a (112)-oriented intermetallic Y2Ni4MnSn3 surface (P4mm, no. 99) was studied in ML-r2SCAN, where its adsorption energy of S by r2SCAN equals -2.53 eV. Within an ML model of the study of adsorption in HSE06 (starting from r²SCAN's structures), the (21-31) surface of Sr2Ru7Sn12 (P-6) is found to have an adsorption energy of O by HSE06 of -0.26 eV. Within an ML model of the study of adsorption in HSE06+D4 (starting from r²SCAN's structures), the (10-1) surface of ZrNb2C2 (zirconium niobium carbide) (C2/c, no. 15) is found to have an adsorption energy of O by HSE06+D4 of -3.04 eV. The (131) surface of HfNiGe3 (Cmmm) was studied in ML-r2SCAN, where its adsorption energy of CO by r2SCAN equals -1.66 eV.